Learned estimates of DFT results for materials that may not exist:

ML-r2SCAN+rVV10 gives rhombohedral Ag3 As2 Cs1 K2 (R-3m) an in-plane electron effective mass m*ab of 0.233 m_0.
ML-r²SCAN gives orthorhombic Al1 Pt5 Sn2 Ta4 Y3 (Amm2) an interband imaginary permittivity ε″ at 0.5 eV of 28.8.
ML-r²SCAN gives hexagonal Co1 Ge2 Ti6 (P-62m) a density of 5.81 g/cc.
ML-r²SCAN gives tetragonal Al15 Fe4 Ge1 (P4/m) a modulus of the electron spin polarization P(EF) of 0.7 %.